ML-r2SCAN predicts that orthorhombic SnBaTe2O7 [#40] has a static dielectric constant of 16.2. ML-r²SCAN+rVV10 predicts that orthorhombic NiSrI4 [#52] has a mean lattice thermal conductivity with one isotope of each element at 300 K by the Boltzmann equation in r2SCAN of 0.53 W/(m K).